Within ML-r2SCAN with hybrid band edges, amorphous Hf0.7B0.3O1.85 on a Si substrate (remark: a learned potential made the glass; this method failed a lab check) is found to have an electron injection barrier of 1.7 eV.
Within ML-r2SCAN+rVV10 with HSE06 band edges, the PtCoO2 (01-12) (R-3m)/CaO2 (001) (I4/mmm) interface (remark: this method failed a lab check) is found to have an electron injection barrier of 3.5 eV.
Within ML-DFT (r2SCAN), hexagonal lithium zirconium nitride (Li2Zr3N4) (P6_3mc, hexagonal) is found to have a compression modulus of 177 GPa.
Within ML-DFT (r2SCAN), a Cu/InAs (100) Schottky junction is found to have an energy per unit interface area of 1.0 J m-2.
amorphous Ge37As13S7Se43 was studied in ML-r2SCAN+D3 (remark: a learned potential made the glass), where its energy of formation (E_form) equals -0.1 eV per atom.
the amorphous SiO2–Hf3Pb interface was studied in ML-DFT (r2SCAN) (remark: a learned potential made the glass), where its unrelaxed work of separation equals 1.0 J m-2.
The (001) surface of Th2V2Zn17Ag (P1) was studied in ML-r2SCAN+rVV10, where its electron work function equals 4.2 eV.
An interstitial sodium atom in orthorhombic BCuS2 (Pca2_1, orthorhombic) was studied in an ML model of the study of a defect (r2SCAN+rVV10, against HSE06's band edges) (remark: further charges may be stable), where its defect formation energy at mid-gap under the most favorable growth conditions equals 3.6 eV.
Within ML-r2SCAN+rVV10 with HSE06 band edges, the Ni2Si (100) (Pnma)/Sb2TeSe2 (0001) (R3m) interface (remark: this method failed a lab check) is found to have an electron injection barrier of -0.1 eV.
cubic iron beryllium silicide (FeBe2Si) (F-43m, cubic) was studied in ML-DFT (r2SCAN), where its unscreened plasma frequency equals 4.2 eV.
the TiGe2 (010) (Fddd)/NaTlO2 (10-14) (R-3m) interface was studied in ML-r2SCAN+rVV10 with HSE06 band edges (remark: this method failed a lab check), where its electron injection barrier equals -0.5 eV.
Within ML-hybrid DFT (HSE06), monoclinic lithium calcium lanthanum selenide (LiCa2LaSe4) (P2/m, monoclinic) is found to have a predicted band-gap energy of 2.3 eV.
In0.125Al0.8125Ga0.0625Sb/HgS on In0.875Al0.125As(001) was studied in ML-HSE06 with spin–orbit coupling (remark: this method failed a lab check), where its conduction-band offset (HgS minus In0.125Al0.8125Ga0.0625Sb) equals -1.6 eV.
Within ML-r2SCAN+U, a (110)-oriented surface of tetragonal ruthenium vanadium oxide (RuVO4) (I4_1md, tetragonal) is found to have a surface energy per unit area of 1.1 J m-2.
Within ML-DFT (r2SCAN), cubic gallium bismuth arsenide (Ga8BiAs7) (F-43m, cubic) is found to have a r2SCAN electronic dielectric constant of 14.
a MgBr2 (0001) (P-3m1)/SnS (100) (Pnma) stack was studied in ML-r2SCAN+rVV10 with HSE06 band edges, where its valence-band offset (MgBr2 minus SnS) equals -3.3 eV.
Within ML-r2SCAN with HSE06 band edges, NiZn on Ge(001) (remark: this method failed a lab check) is found to have an electron injection barrier of 0.5 eV.
Mg2Ir2Zn (P4/mbm) was studied in ML-DFT (r2SCAN), where its ΔHf equals -0.3 eV per atom.
Within ML-DFT (r2SCAN), a pair of Zr_Si and Si_Zr antisite defects in monoclinic O6SiZr2 (C2, monoclinic) (charge: 0) is found to have a formation energy of a close antisite pair of 2.5 eV.
TaV2MoO6 (R3) was studied in ML-r2SCAN+U, where its compression modulus equals 192 GPa.
Within ML-DFT (r2SCAN), a-Sn0.52Ga0.33Zn0.15O1.685 (remark: a learned potential made the glass) is found to have a total dielectric constant (electronic + ionic) of 14.
Within ML-r2SCAN+rVV10, a (001)-oriented surface of tetragonal potassium barium calcium arsenide (KBaCa4As4) (P4/mmm, tetragonal) is found to have an electron work function of 2.7 eV.
tetragonal sodium cerium fluoride (NaCeF4) (I4_1/amd, tetragonal) was studied in ML-r2SCAN+U and HSE06, where its low-frequency dielectric constant equals 9.
The (001) surface of La3Y3MgSi5 (I-4m2) was studied in ML-r2SCAN+rVV10, where its surface energy per unit area equals 1.1 J m-2.